These calculated values have been blurred a little, so none is exact.

For a B monovacancy paired with H in an interstitial position in cubic boron arsenide (F4̄3m), the E_bind (positive = bound) for EF = Ev + Eg/2 expected from approximate hybrid DFT (HSE06) is about 2.7 eV.
System: the W Σ5(310) grain boundary with P at interstitial site 3; functional: approximate DFT (r2SCAN); segregation energy per point defect: -2.8 eV.
For reference, the approximate hybrid DFT (HSE06) metastable (-/0) defect level below the bottom of the conduction band for a Hf monovacancy paired with an O monovacancy in ordered Hf₀.₅Zr₀.₅O₂ (Pc, alloy in an ordered configuration) (remark: the host may rearrange around v_Hf–v_O(0)) is 3.76 eV.
Q: What is the approximate HSE06+SOC electron Schottky barrier shift ΔφBn for Se for Si in the film (site 6, with 7 Ti and 2 Si as neighbours) at a contact of amorphous Ti0.50Si0.50 on Si, wide sample 3? A: -0.20 eV.
At the approximate hybrid DFT (HSE06) level, the E_bind (positive = bound) for neutral defects for a substitutional Zn impurity at the Ga site paired with H in an interstitial position in zincblende gallium antimonide is 1.05 eV.
